formula, symmetry, case, theory, remark, result
Ce3CuSi2, Pnma, -, ML-r²SCAN, -, E_f -0.6 eV per atom
bilayer CrO(OH), -, -, ML-r2SCAN+rVV10, this method failed a lab check, ideal work of separation 0.84 J m-2
largely disordered BeZr deposited on zirconia, -, -, ML-r²SCAN, a learned potential made the glass, unrelaxed W_sep 4.3 J m-2
P4/mbm Ta3B2(110) on P63mc AlN(10-10), -, -, ML-r2SCAN+rVV10, this method failed a lab check, work of separation W_sep 3.1 J m-2
Nb2Ga2LaSi, Amm2, (001)-oriented surface, ML-RPBE, -, E_ads(O) from RPBE -1.4 eV
Li8CaO2F8, Cm, -, ML-r²SCAN, -, E_f -3.0 eV per atom
Y4Hf3O12, P-1, Zr_{Y}, ML-r2SCAN with HSE06 band edges, further charges may be stable, ε(+1/0) − Ev 5.3 eV
sodium phosphide (0001) (P63/mmc)/magnesium silicon arsenide (100) (I-42d) heterojunction, -, -, ML-r2SCAN+rVV10 with HSE06 band edges, -, VBO (film relative to the substrate) 0.1 eV
Y5Sn3/diamond (001) contact, -, -, ML-r²SCAN, -, specific interfacial energy 3.6 J m-2
"zinc selenide–In0.375Al0.125Ga0.5As heterointerface, coherently strained to (001)-oriented Zn0.4375Cd0.5625S", -, -, ML-HSE06 + SOC, this method failed a lab check, CBO (second layer relative to the first layer) -0.3 eV
lanthanum indate (010) covered by calcium (001), -, -, ML-r2SCAN+rVV10 with HSE06 band edges, -, electron Schottky barrier 0.9 eV
BeSi2As2, I-4m2, -, ML-r²SCAN, -, predicted electronic band gap 0.8 eV